ML estimates for known or invented materials:

[ML-r²SCAN with HSE06 band edges] Zn2(OH)3Cl (space group No. 62), H_Cl center, in the growth limit that most favours this defect (remark: further charges may be stable): defect formation energy of the +1 charge state for E_F at the valence band edge = -1.32 eV
[ML-r²SCAN with HSE06 band edges] InGaAs2 (space group No. 160), V_As center, in the growth limit that most favours this defect (remark: further charges may be stable): defect formation energy of the +1 charge state for E_F at the valence band edge = 1.25 eV
[ML-r²SCAN with HSE06 band edges] B5As3S3 (space group No. 25), S_As center, in the growth limit that most favours this defect (remark: further charges may be stable): defect formation energy of the +1 charge state for E_F at the valence band edge = 0.68 eV
[ML-r²SCAN with HSE06 band edges] BeO (space group No. 136), N_O center, in the growth limit that most favours this defect (remark: further charges may be stable): defect formation energy of the +1 charge state for E_F at the valence band edge = 1.13 eV
[ML-r²SCAN with HSE06 band edges] MgGa2GeN4 (space group I-42m), Ru on Mg's site, in the growth that favours it most (remark: further charges may be stable): defect formation energy of the +1 charge state for E_F at the valence band edge = 1.23 eV
[ML-r²SCAN with HSE06 band edges] ScAl3As2Se2 (space group P-4m2), Hf on Sc's site, in the growth that favours it most (remark: further charges may be stable): defect formation energy of the +1 charge state for E_F at the valence band edge = -0.35 eV
[ML-r²SCAN with HSE06 band edges] Na3(CO3)F (space group R-3c), Cl on O's site, in the growth that favours it most (remark: further charges may be stable): defect formation energy of the +1 charge state for E_F at the valence band edge = 0.10 eV
[ML-r²SCAN+rVV10 with HSE06 band edges] SrCa2Te3 (space group P-3m1), La on Ca's site, in the growth that favours it most (remark: further charges may be stable): defect formation energy of the +1 charge state for E_F at the valence band edge = -1.69 eV
[ML-r²SCAN with HSE06 band edges] Ba2HfSi2O8 (space group P4bm), interstitial O, in the growth that favours it most (remark: further charges may be stable): defect formation energy of the +1 charge state for E_F at the valence band edge = 0.92 eV
[ML-r²SCAN+rVV10 with HSE06 band edges] SrCd2BeTe4 (space group No. 82), In_Cd center, in the growth limit that most favours this defect (remark: further charges may be stable): defect formation energy of the +1 charge state for E_F at the valence band edge = -0.78 eV
[ML-r²SCAN+rVV10 with HSE06 band edges] Ba5Se4S (space group No. 71), K_Ba center, in the growth limit that most favours this defect (remark: further charges may be stable): defect formation energy of the +1 charge state for E_F at the valence band edge = 1.09 eV
[ML-r²SCAN+rVV10 with HSE06 band edges] GeTeS (space group No. 14), Te_i center, in the growth limit that most favours this defect (remark: further charges may be stable): defect formation energy of the +1 charge state for E_F at the valence band edge = 0.85 eV
[ML-r²SCAN with HSE06 band edges] Na2BeGeS4 (space group I-4), La on Na's site, in the growth that favours it most (remark: further charges may be stable): defect formation energy of the +1 charge state for E_F at the valence band edge = 0.41 eV
[ML-r²SCAN+rVV10 with HSE06 band edges] SrZrZn3RuO8 (space group No. 2), Ru_i center, in the growth limit that most favours this defect (remark: further charges may be stable): defect formation energy of the +1 charge state for E_F at the valence band edge = 2.65 eV
[ML-r²SCAN+rVV10 with HSE06 band edges] CdZnTe2 (space group No. 122), vanadium at the Cd position, in the growth limit that most favours this defect (remark: further charges may be stable): defect formation energy of the +1 charge state for E_F at the valence band edge = 0.34 eV
[ML-r²SCAN with HSE06 band edges] tetragonal chalcocite (Cu2S), N_S center, in the growth limit that most favours this defect (remark: further charges may be stable): defect formation energy of the +1 charge state for E_F at the valence band edge = 3.91 eV
[ML-r²SCAN with HSE06 band edges] TiO2 (space group Pbca), Co on Ti's site, in the growth that favours it most (remark: further charges may be stable): defect formation energy of the +1 charge state for E_F at the valence band edge = 0.69 eV
[ML-r²SCAN with HSE06 band edges] Sr6CaHf(BO3)6 (space group R-3), B-site Zn, under the most favorable growth conditions for the defect (remark: further charges may be stable): defect formation energy of the +1 charge state for E_F at the valence band edge = 1.44 eV
[ML-r²SCAN with HSE06 band edges] BaZn2(PO4)2 (space group P21/c), Cr on Zn's site, in the growth that favours it most (remark: further charges may be stable): defect formation energy of the +1 charge state for E_F at the valence band edge = -1.95 eV
[ML-r²SCAN+rVV10 with HSE06 band edges] CdSe (space group P63mc), Br on Se's site, in the growth that favours it most (remark: further charges may be stable): defect formation energy of the +1 charge state for E_F at the valence band edge = -1.02 eV
[ML-r²SCAN with HSE06 band edges] GeGa2O4 (space group No. 227), O_i center, in the growth limit that most favours this defect (remark: further charges may be stable): defect formation energy of the +1 charge state for E_F at the valence band edge = 1.80 eV
[ML-r²SCAN+rVV10 with HSE06 band edges] Bi2Te2Se (space group No. 166), V_Te center, in the growth limit that most favours this defect (remark: further charges may be stable): defect formation energy of the +1 charge state for E_F at the valence band edge = 0.96 eV
[ML-r²SCAN+rVV10 with HSE06 band edges] In3AlSb4 (space group No. 121), H_i center, in the growth limit that most favours this defect (remark: further charges may be stable): defect formation energy of the +1 charge state for E_F at the valence band edge = 1.53 eV
[ML-r²SCAN+rVV10 with HSE06 band edges] Bi2Te3 (space group No. 12), Mg_Bi center, in the growth limit that most favours this defect (remark: further charges may be stable): defect formation energy of the +1 charge state for E_F at the valence band edge = 0.85 eV
[ML-r²SCAN with HSE06 band edges] Li3LaN2 (space group No. 14), Si_N center, in the growth limit that most favours this defect (remark: further charges may be stable): defect formation energy of the +1 charge state for E_F at the valence band edge = 2.46 eV
[ML-r²SCAN+rVV10 with HSE06 band edges] Ba7Ca2ScSb3As4 (space group No. 3), Ba_Ca center, in the growth limit that most favours this defect (remark: further charges may be stable): defect formation energy of the +1 charge state for E_F at the valence band edge = 0.51 eV
[ML-r²SCAN+rVV10 with HSE06 band edges] BeCdSn2As4 (space group No. 82), In_Cd center, in the growth limit that most favours this defect (remark: further charges may be stable): defect formation energy of the +1 charge state for E_F at the valence band edge = -0.42 eV
[ML-r²SCAN+rVV10 with HSE06 band edges] MgSnAsP (space group No. 24), O_As center, in the growth limit that most favours this defect (remark: further charges may be stable): defect formation energy of the +1 charge state for E_F at the valence band edge = 2.27 eV
[ML-r²SCAN+rVV10 with HSE06 band edges] Sr6SeS5 (space group No. 12), Pm_Sr center, in the growth limit that most favours this defect (remark: further charges may be stable): defect formation energy of the +1 charge state for E_F at the valence band edge = -2.69 eV
[ML-r²SCAN with HSE06 band edges] PbCO3 (space group Pnma), La on Pb's site, in the growth that favours it most (remark: further charges may be stable): defect formation energy of the +1 charge state for E_F at the valence band edge = -2.58 eV
[ML-r²SCAN with HSE06 band edges] CaBi6V4O20 (space group No. 2), Mo_V center, in the growth limit that most favours this defect (remark: further charges may be stable): defect formation energy of the +1 charge state for E_F at the valence band edge = -2.55 eV
[ML-r²SCAN with HSE06 band edges] ScAlN2 (space group No. 26), Si_Al center, in the growth limit that most favours this defect (remark: further charges may be stable): defect formation energy of the +1 charge state for E_F at the valence band edge = -2.80 eV